Estimates, from a fitted model

compound | ML-estimated characteristic Debye temperature [K]
Zn$_3$Cu: 330
AlSe2: 210
Ba$_4$Al$_2$O (I4/mmm, tetragonal): 170
Rh0.87Ru0.13: 480
VAgRuSi: 300
Bi2PtW: 160
LaCo$_2$Ge$_5$: 360
CeCu2.2Si0.08Ge1.92: 320
Zr5Ni3: 240
ErS3: 260
YSi2Os3: 370
Eu(AsIr)$_2$: 210
PdSiYb: 240
TaPtSe: 220
Nb$_{3.1}$Si$_{0.9}$: 340
HoCoBi (C2/m, monoclinic): 220
Li$_{0.07}$Na$_{0.93}$AsS$_2$: 230
FeCo$_2$P$_2$: 490
ZrGaPd$_2$: 200
La$_5$ZrSn$_2$: 180
Er$_{4.29}$RhMg$_{0.71}$: 190
Sm$_2$Ti$_2$Cd$_4$SeO$_{10}$: 350
SrNi$_3$: 290
Nd$_{0.95}$Sm$_{0.05}$: 160
As$_2$Na$_2$Si (Ibam, orthorhombic): 240
F$_{0.8}$P$_{0.2}$: 190
Lu$_2$Mn$_3$Ge$_5$: 310
ScI0.05Cl2.95: 230
Ge0.18Si2.82N4: 940
Ni$_{0.2}$Ir$_{0.8}$: 380
YbNi$_2$Pb: 190
Nb$_{0.46}$Hf$_{0.54}$: 160